Output of a DFT surrogate for real and hypothetical materials (not calculations):

According to ML-r2SCAN+rVV10, Ge2O3 in R-3 (300 K) has an isotopically pure lattice thermal conductivity of 29 W/(m·K).